Within ML-r2SCAN meta-GGA, CaAcNaO3 in P21/m, monoclinic is found to have a conduction-band density-of-states effective mass of 0.5 m0.
Pb5Ge3Ti2O15 in Pm, monoclinic was studied in ML-r2SCAN meta-GGA, where its conduction-band density-of-states effective mass equals 2.3 m0.
Within ML-r2SCAN meta-GGA, TiMgP2O6 in P1, triclinic is found to have a conduction-band density-of-states effective mass of 7 m0.
Nb2Ni3K3S8 in C2/c, monoclinic was studied in ML-r2SCAN+rVV10, where its conduction-band density-of-states effective mass equals 7 m0.
Within ML-r2SCAN+rVV10, C6H6BBrSe2 in P1, triclinic is found to have a conduction-band density-of-states effective mass of 3 m0.
NpSe2Te2 in C2/m, monoclinic was studied in ML-r2SCAN+rVV10, where its conduction-band density-of-states effective mass equals 7 m0.
Si20As5P5Ir4Au6 in P-1 was studied in ML-r2SCAN+rVV10, where its conduction-band density-of-states effective mass equals 0.6 m0.
AuPbAlRbF9 in P4/mmm, tetragonal was studied in ML-r2SCAN+rVV10, where its conduction-band density-of-states effective mass equals 5 m0.